{"formula": "CuSrO3H3Cl", "sg": "P21/m, no. 11", "xc": "ML-r2SCAN+rVV10", "vibrational energy at 0 K [meV/atom]": 138}
{"formula": "Al4MgO7", "sg": "C2/c, no. 15", "xc": "ML-r2SCAN shifted to the HSE06 gap", "direct absorption coefficient at 589 nm [per μm]": 0.0}